Rough figures, taken from calculations and perturbed at random.

The entry for substitutional Sr on the La site neighboring an O vacancy in rhombohedral LaAlO<sub>3</sub> records the approximate r2SCAN E(d = 4.74 Å) − E(nearest pair) for q = +1 (lowest found) as about 0.1 eV.
Going by approximate r2SCAN, the E(d = 3.61 Å) − E(nearest pair) for q = +1 (lowest found) for substitutional Be on the Si site neighboring substitutional F on the C site in 4H-SiC should be 2.19 eV.
What does approximate r2SCAN give for the E(d = 4.25 Å) − E(nearest pair) for q = -2 (lowest found) of a copper divacancy in cuprite Cu<sub>2</sub>O? about -0.1 eV.
Note on B on Si's site next to P on Si's site in 3C-SiC (F-43m): E(d = 4.36 Å) − E(nearest pair) for q = 0 (lowest found) with approximate r2SCAN is about 0.1 eV.
This section concerns substitutional B neighboring substitutional P in diamond cubic Si (Fd-3m), whose E(d = 4.52 Å) − E(nearest pair) for q = 0 (lowest found) in approximate r2SCAN is -0.01 eV.
The predicted E(d = 3.56 Å) − E(nearest pair) for q = +1 (lowest found) for substitutional B neighboring substitutional O in diamond (C), using approximate r2SCAN, is about 2.40 eV.
The table lists the approximate r2SCAN E(d = 3.56 Å) − E(nearest pair) for q = 0 (lowest found) for substitutional N on the O site neighboring substitutional P on the Si site in zircon (ZrSiO<sub>4</sub>) as about 0.53 eV.
In this work, the E(d = 3.49 Å) − E(nearest pair) for q = -1 (lowest found) for substitutional F on the O site neighboring substitutional Mg on the Ti site in rutile TiO<sub>2</sub> (remark: sensitive to the host's soft mode) at the approximate r2SCAN level is 0.38 eV.
For the E(d = 5.08 Å) − E(nearest pair) for q = -1 (lowest found) for C on S's site next to Re on Mo's site in 2H-MoS2 (P63/mmc), the approximate r2SCAN value is about 0.4 eV.
For substitutional Ga on the Zr site neighboring substitutional La on the Zr site in m-ZrO<sub>2</sub>, the approximate r2SCAN E(d = 4.56 Å) − E(nearest pair) for q = -2 (lowest found) is about 0.35 eV.
For reference, the approximate r2SCAN E(d = 5.45 Å) − E(nearest pair) for q = 0 (lowest found) for substitutional C neighboring substitutional Sn in diamond cubic Si (Fd-3m) is 0.13 eV.
